Machine-learning estimates, not calculations

Pm-3m BaNbO3(110) on Pm-3m Pd3Sn(111) was studied in ML-estimated r2SCAN+rVV10, where its work of separation equals 1.21 J/m². Within ML-estimated r2SCAN+rVV10, the TiAl-ended Ti₃AlC(001)–TiN(001) interface (remark: this method has passed no lab check, and failed one on pairs that react) is found to have a work of separation of 1.75 J/m². Within ML-estimated r2SCAN+rVV10, Im-3m Nb(110)/Fm-3m PbSe(100) (remark: this method failed a lab check: work of separation) is found to have a work of separation of 2.39 J/m². P-31m Ta₂N(10-10)/P6/mmm BaAg₅(11-21) was studied in ML-estimated r2SCAN+rVV10, where its work of separation equals 2.31 J/m². Within ML-estimated r2SCAN+rVV10, Im-3m V(111)/Pm-3m YZn(100) is found to have a work of separation of 3.69 J/m². Fm-3m LaH₂(111)/Fm-3m MgO(100) was studied in ML-estimated r2SCAN+rVV10 (remark: this method failed a lab check: work of separation), where its work of separation equals 0.42 J/m². Within ML-estimated r2SCAN+rVV10, Cmcm Sr2Ta2O7(010) on Fm-3m KI(110) is found to have a work of separation of 0.41 J/m². the VSi₂(11−21)–Cd(0001) interface was studied in ML-estimated r2SCAN+rVV10 (remark: this method has passed no lab check, and failed one on pairs that react), where its work of separation equals 1.36 J/m². Pnma SrCaSi(001)/R3m KBrO₃(11-20) was studied in ML-estimated r2SCAN+rVV10, where its work of separation equals 1.3 J/m². Fm-3m YH₂(111)/P-3m1 MgO₂H₂(0001) was studied in ML-estimated r2SCAN+rVV10 (remark: this method failed a lab check: work of separation), where its work of separation equals 0.36 J/m². Within ML-estimated r2SCAN+rVV10, the Mg-ended KMgF₃(001)–Fe(110) interface (remark: this method failed a lab check: a work of adhesion's change between two substrates) is found to have a work of separation of 0.59 J/m². Fm-3m Al(100)/Pnma BaBr₂(100) was studied in ML-estimated r2SCAN+rVV10 (remark: this method failed a lab check: work of separation), where its work of separation equals 0.28 J/m². Within ML-estimated r2SCAN+rVV10, Fm-3m Cu(111)/C2/m AlNbO₄(110) (remark: this method failed a lab check: work of separation) is found to have a work of separation of 0.91 J/m². Fm-3m Ag(111) on Fm-3m DyH2(110) was studied in ML-estimated r2SCAN+rVV10, where its work of separation equals 1.56 J/m². Pnma Ni₃B(001)/R-3m NaRhO₂(0001) was studied in ML-estimated r2SCAN+rVV10 (remark: this method failed a lab check: work of separation), where its work of separation equals 1.27 J/m². Within ML-estimated r2SCAN+rVV10, P6₃/mmc Hf(0001)/Fd-3m LiZn(111) is found to have a work of separation of 2.01 J/m². I4/mmm Pt2Si(101) on Fd-3m ZnRh2O4(110) was studied in ML-estimated r2SCAN+rVV10 (remark: this method failed a lab check: work of separation), where its work of separation equals 2.14 J/m². Within ML-estimated r2SCAN+rVV10, R-3m YOF(0001)/Cmcm InBr(010) is found to have a work of separation of 0.26 J/m². P-62m Pt₂Ge(10-10)/P6₃/mmc Ru(0001) was studied in ML-estimated r2SCAN+rVV10, where its work of separation equals 3.85 J/m². Pm-3m YbHg(100) on I41md NbP(001) was studied in ML-estimated r2SCAN+rVV10, where its work of separation equals 2.83 J/m². Pnma Ir₂Si(100)/P2₁/c Bi₂O₃(10-1) was studied in ML-estimated r2SCAN+rVV10 (remark: this method failed a lab check: work of separation), where its work of separation equals 1.06 J/m². Ibam V6Si5(110) on I-42d CuBS2(103) was studied in ML-estimated r2SCAN+rVV10 (remark: this method failed a lab check: work of separation), where its work of separation equals 2.3 J/m². Within ML-estimated r2SCAN+rVV10, R-3m Sb(0001)/Fm-3m Pd(111) is found to have a work of separation of 2.16 J/m². Pm-3m HoRh(110)/Fd-3m SrPd₂(111) was studied in ML-estimated r2SCAN+rVV10, where its work of separation equals 2.14 J/m².